Approximate values: calculated results with some random noise added.

This section concerns aluminum substituted for germanium or silicon at the interface of Ge grown on Si(110) (1.59×10¹⁴/cm²), whose energy with respect to the main interfacial site when replacing Si in the first atomic layer of silicon in approximate r²SCAN is 0.33 eV.
For the Al0.25Ga0.75As/GaAs(001) heterojunction with an interfacial H interstitial (0.78×10¹⁴/cm²), we find the approximate r²SCAN bulk-to-interface segregation energy ΔE_seg (Al0.25Ga0.75As bulk reference) to be about 0.02 eV.
Property: n-SBH; system: a Rh2P(111) (Fm-3m)/InSe(0001) (P-6m2) stack (remark: this method failed a lab check: a barrier's change between two metals on one substrate); approximate r2SCAN+rVV10 with HSE06 band edges value: about -0.16 eV.
The approximate r²SCAN functional places the Eb (energy released on pairing) for Zn_Si^0 + Zn_Si^0 → (Zn_Si–Zn_Si)^0 for Zn on Si's site next to Zn on Si's site in diamond cubic Si (Fd-3m) at about 1.53 eV.
Within the approximate r²SCAN approximation, the unrelaxed interfacial separation energy per unit area for PdZr on amorphous ZrO2 (remark: a learned potential made the glass) takes the value 3.54 J/m².
Based on approximate r²SCAN, the minimum segregation energy for N dissolved in Mo at 750 K is estimated at -2.5 eV.
Here the Eb (energy released on pairing) for neutral defects for a Sn–Li defect pair (Sn_Hf–Li_i) in monoclinic HfO2 is given by approximate HSE as about 1.68 eV.
Q: What is the approximate HSE E_mig for 3D diffusion for Hf interstitial migration in bixbyite Y2O3 (2+ charge state)? A: about 2.14 eV.
